Machine-learning estimates, not calculations

P6/mmm HfB2(10-11) on I4/mmm Ba2PbO4(001) | estimated r²SCAN+rVV10 (remark: this method failed a lab check: work of separation) | separation work 1.83 J m-2
CsCl-type ErMg(111)/B2 ThTe(111) junction | estimated r²SCAN+rVV10 | separation work 2.45 J m-2
tetragonal LaOF(101)/cubic ZnSe(111)A junction | estimated r²SCAN+rVV10 | separation work 0.84 J m-2
orthorhombic Ir3Si4(100)/tetragonal TiAl(101) junction | estimated r²SCAN+rVV10 | separation work 3.49 J m-2
monoclinic Hf2Te(001)/tetragonal Si3Ge(112) [diamond structure (110)] junction | estimated r²SCAN+rVV10 (remark: this method failed a lab check: work of separation) | separation work 1.37 J m-2
Sc(0001)/ZnTiO3(10−14) (ilmenite type) | estimated r²SCAN+rVV10 (remark: this method failed a lab check: a work of adhesion's change between two substrates) | ideal work of separation (W_sep) 3.19 J m-2
hexagonal NiSb(10-11)/orthorhombic TiGe2(111) junction | estimated r²SCAN+rVV10 | separation work 2.18 J m-2
rhombohedral Bi(01-12)/orthorhombic Te2SO7(010) junction | estimated r²SCAN+rVV10 (remark: this method failed a lab check: work of separation) | separation work 0.11 J m-2
Cu3Au-type HfIr3(111)/half-Heusler NdPdBi(110) junction | estimated r²SCAN+rVV10 (remark: this method failed a lab check: work of separation) | separation work 2.96 J m-2
V(110)/B-terminated TaB2(0001) (aluminium diboride type) | estimated r²SCAN+rVV10 (remark: this method has passed no lab check, and failed one on pairs that react) | ideal work of separation (W_sep) 5.68 J m-2
tetragonal LaOCl(001)/B1 LiF(100) junction | estimated r²SCAN+rVV10 | separation work 0.21 J m-2
hexagonal Ti2InN(10-10)/orthorhombic Rb2ZnCl4(011) junction | estimated r²SCAN+rVV10 (remark: this method failed a lab check: work of separation) | separation work 0.46 J m-2